Provenance: each value below was estimated by a machine-learned model emulating the named method, and none was calculated or measured. Some random noise has been added.

In estimated HSE06, the binding energy (energy released when two neutral defects form a neutral pair) associated with fluorite CeO2 containing H on the O sublattice and Te at a site normally held by O as nearest neighbours is 0.13 eV.
Within the estimated HSE06 approximation, the pair binding strength (energy by which the neutral pair lies below its separate neutral constituents) for the first-neighbour pair formed by an extra Na atom between lattice sites and the Cl interstitial in rutile SnO2 takes the value about 2.2 eV.
When the Pt interstitial captured by a vacant Mo site in MoS2 (P63/mmc) is treated with estimated HSE06, the pair stabilization energy (energy saved by combining two neutral defects into a neutral complex) is about 3.96 eV.
With exchange and correlation described by estimated HSE06, the pair binding energy (neutral charge states, negative if unbound) for a pair of adjacent defects in MoS2 (P63/mmc) comprising an extra N atom between lattice sites and the F_i defect is 2.2 eV.
